Predictions of a model fitted to DFT for possibly hypothetical materials:

[ML-r²SCAN] (112̄3)-oriented rhombohedral B₆Ba₇O₁₈Pt surface (R3̄): γ_surf = 0.82 J m-2